Learned estimates of DFT results for possibly hypothetical materials (not calculations).

When diamond (001) with a TiS overlayer is calculated with ML-r2SCAN with HSE06 band edges (remark: this method failed a lab check), the n-type barrier height is 3.86 eV.
When 3C-SiC (001) with an YPd3 overlayer is calculated with ML-r2SCAN with HSE06 band edges (remark: this method failed a lab check), the n-type barrier height is 0.67 eV.
When 3C-SiC (001) with a Ti2AlC overlayer is calculated with ML-r2SCAN with HSE06 band edges (remark: this method failed a lab check), the n-type barrier height is 0.20 eV.
We ran ML-r2SCAN with HSE06 band edges on InP (110) with an YGa overlayer (remark: this method failed a lab check) and found that its n-type barrier height is 0.13 eV.